Please note that all values here are machine-learned estimates of the indicated method's results, not actual calculations or measurements. Some random noise has been added.

Turning to N_Sb–Nbᵢ in zinc-blende GaSb, the ML-estimated HSE06 hybrid DFT E_bind for neutral defects (isolated defects minus complex) amounts to about 1.5 eV.
With ML-estimated HSE06 hybrid DFT, the binding energy (positive if they attract) (between neutral defects) for a pair made of a F vacancy and substitutional Ta on the Ca site in CaF2 (Fm-3m, No. 225) is -1.2 eV.
The ML-estimated HSE06 hybrid DFT value of the pair binding energy (> 0 is attractive) for neutral defects for a carbon substitutional on oxygen adjacent to an oxygen interstitial in o-hafnium oxide (Pca2₁) is 2.99 eV.
Here the binding energy Eb (positive if bound) for neutral defects for a pair made of niobium replacing zinc and oxygen replacing sulfur (NbZn–OS) in zincblende ZnS is given by ML-estimated HSE06 hybrid DFT as 1.4 eV.
We consider an As–Au defect pair (As_O–Au_Ga) in monoclinic gallium oxide, for which the ML-estimated HSE06 hybrid DFT E_bind (positive = bound) for neutral pair from neutral constituents is 1.5 eV.
For a complex of P at the O position and the Na interstitial in m-hafnium(IV) oxide, ML-estimated HSE06 hybrid DFT gives the pairing energy (neutral defects, energy released on pairing) as about 3.3 eV.
